Approximate values from a learned model for known or invented materials (not simulated directly):

Within ML-r²SCAN, Cu2Ni7Mo7 (Fm-3m, #225) is found to have a shear modulus G of 100 GPa.
SrCaV2Cu2Te6 (P212121, #19) was studied in ML-r2SCAN+rVV10, where its shear modulus G equals 21.2 GPa.
Within ML-r²SCAN, Tb2Ni2Sn (Immm, #71) is found to have a shear modulus G of 33.5 GPa.
Within ML-r2SCAN+rVV10, AgBe3InS5 (P1) is found to have a shear modulus G of 39.7 GPa.
C19H11N3 (P-1, #2) was studied in ML-r2SCAN+rVV10, where its shear modulus G equals 5.5 GPa.
Within ML-r²SCAN, K2SrGd10Ge2O21 (P21/m, #11) is found to have a shear modulus G of 47.2 GPa.
Within ML-r²SCAN, CsGa4O(OH)3F8 (P1, #1) is found to have a shear modulus G of 43.0 GPa.
La9Ag9Ge8Au11 (Cmme, #67) was studied in ML-r²SCAN, where its shear modulus G equals 34.1 GPa.
Within ML-r2SCAN+rVV10, AlSb2Se3 (C2/m, #12) is found to have a shear modulus G of 10.5 GPa.
Within ML-r2SCAN+rVV10, Rb2Hg2PdBr8 (C2/m, #12) is found to have a shear modulus G of 6.8 GPa.
ScGa3C3 (P42/n) was studied in ML-r²SCAN, where its shear modulus G equals 97 GPa.
Within ML-r2SCAN+D4, Bi16S3 (R-3m, #166) is found to have a shear modulus G of 16.0 GPa.
Mg2Al2Te5 (P-3m1, #164) was studied in ML-r2SCAN+rVV10, where its shear modulus G equals 17.3 GPa.
Be3Zn3Si2Ge4 (P-1, #2) was studied in ML-r²SCAN, where its shear modulus G equals 48.3 GPa.
zinc metavanadate (Pnma, #62) was studied in ML-r²SCAN, where its shear modulus G equals 53 GPa.
Ta6Ti2Al12SiC3 (I4/mmm, #139) was studied in ML-r²SCAN, where its shear modulus G equals 114 GPa.
Hf3NiRhPtAl3 (P-6) was studied in ML-r²SCAN, where its shear modulus G equals 74 GPa.
CuZr4Te4S4 (F-43m, #216) was studied in ML-r²SCAN, where its shear modulus G equals 26.4 GPa.
Within ML-r²SCAN, Fe3In (Pm-3m, #221) is found to have a shear modulus G of 53 GPa.
Na3V(SO4)3 (R3c, #161) was studied in ML-r2SCAN+U, where its shear modulus G equals 24.1 GPa.
V2Co2N (I4mm, #107) was studied in ML-r²SCAN, where its shear modulus G equals 115 GPa.
Sc2SiSe (Cmcm, #63) was studied in ML-r²SCAN, where its shear modulus G equals 59 GPa.
Bi2MoFeO8 (Cmmm, #65) was studied in ML-r2SCAN+U, where its shear modulus G equals 66 GPa.
NbNiAs2 (Pnma, #62) was studied in ML-r2SCAN+rVV10, where its shear modulus G equals 86 GPa.